Learned estimates of DFT results

amorphous HfSiO<sub>4</sub> covered by crystalline NbC, with 7 interfacial O atoms per nm²
functional: ML-r2SCAN meta-GGA
remark: a learned potential made the glass; this method failed a lab check
metal gate effective work function: 4.47 eV

crystalline Ta3WN4 on amorphous HfO2
functional: ML-r2SCAN meta-GGA
remark: a learned potential made the glass; this method failed a lab check
metal gate effective work function: 4.70 eV

crystalline MoVN2 on amorphous SiO2
functional: ML-r2SCAN meta-GGA
remark: a learned potential made the glass; this method failed a lab check
metal gate effective work function: 3.84 eV

HfW on amorphous HfO2
functional: ML-r2SCAN meta-GGA
remark: a learned potential made the glass; this method failed a lab check
metal gate effective work function: 3.55 eV

amorphous Al<sub>2</sub>O<sub>3</sub> covered by Bi<sub>3</sub>Ir, with 4.5 interfacial O atoms per nm²
functional: ML-r2SCAN meta-GGA
remark: a learned potential made the glass; this method failed a lab check
metal gate effective work function: 4.85 eV

amorphous HfSiO<sub>4</sub> covered by Sc<sub>3</sub>Zr
functional: ML-r2SCAN meta-GGA
remark: a learned potential made the glass; this method failed a lab check
metal gate effective work function: 3.73 eV

crystalline Be3Ti on amorphous ZrO2
functional: ML-r2SCAN meta-GGA
remark: a learned potential made the glass; this method failed a lab check
metal gate effective work function: 3.72 eV

amorphous Al<sub>2</sub>O<sub>3</sub> covered by Be<sub>3</sub>W, with 2 interfacial O atoms per nm²
functional: ML-r2SCAN meta-GGA
remark: a learned potential made the glass; this method failed a lab check
metal gate effective work function: 3.95 eV

crystalline Ta3MoN4 on amorphous ZrO2
functional: ML-r2SCAN meta-GGA
remark: a learned potential made the glass; this method failed a lab check
metal gate effective work function: 4.44 eV

amorphous Al<sub>2</sub>O<sub>3</sub> covered by largely disordered PtZr, with 4.5 interfacial O atoms per nm²
functional: ML-r2SCAN meta-GGA
remark: a learned potential made the glass; this method failed a lab check
metal gate effective work function: 3.96 eV

amorphous HfSiO<sub>4</sub> covered by crystalline Cu
functional: ML-r2SCAN meta-GGA
remark: a learned potential made the glass; this method failed a lab check
metal gate effective work function: 4.51 eV

amorphous ZrO<sub>2</sub> covered by crystalline Sn<sub>3</sub>TiTc<sub>4</sub>
functional: ML-r2SCAN meta-GGA
remark: a learned potential made the glass; this method failed a lab check
metal gate effective work function: 4.12 eV